Estimates, from a fitted model

For each compound: ML-estimated heat conductivity [W/(m K)]; ML-estimated compression modulus [GPa]; ML-estimated θ_D [kelvin]; ML-estimated melting point T_m [K]; ML-estimated atomic volume [Å^3]
ZrCO4: 9.2 177 620 1653 10.3
Mg₁.₀₇Ti₀.₉₃N₂: 8.2 173 700 2188 10.3
Zn0.95Be0.05Se: 7.4 66 280 1673 22
CrInSb: 6.6 57 220 1002 22
AlV₀.₉₄Nb₀.₀₆Fe₂: 20.5 210 640 1879 11.9
Ca₅Li₂Se₁₅W₃: 1.06 31.2 190 1106 25
CsAg4.92K0.08O3: 0.72 41.1 150 972 19.9
Li₂Se₆TeZr: 1.01 33.5 220 1001 24
Be₀.₉Zn₀.₁Te: 18.5 63 310 1667 23
LaLi₃Sb₂: 2.43 43.6 300 1446 23
S₃SeTl₂: 0.61 22.1 150 666 26
Cu₂Se₄SnSr: 0.86 42.8 220 1094 25
LiAgSe: 1.02 49.7 230 1182 19.2
Ca₁.₀₀₈Mg₀.₉₈₄V₀.₀₀₀₈Fe₀.₀₀₄₃Mn₀.₀₀₃C₂O₆: 5.8 98 580 1311 10.6
BaIrSe3: 1.10 55 170 1434 25
AlAu₅Eu: 21.3 106 160 1310 19.4
Ag₃C₁₁Cd₂N₁₅: 1.56 16.1 150 404 18.3
Zn₀.₇₈Cd₀.₂₂Te: 3.42 47.4 210 1369 29
Mo₂O₇Pr₂: 3.08 146 460 1904 12.9
Ho5Sn2Sb2: 8.1 66 220 1951 27
Al₃SmTe₈Zr: 0.63 28.3 190 1255 31
Li₀.₉₇Na₀.₀₃InS₂: 5.1 40.2 280 1250 23
AsBaLaO: 1.82 58 240 1946 26
Mg₀.₉₂Cd₀.₀₈Ag₀.₉₅Sb (I-4c2, tetragonal): 1.16 54 220 1031 23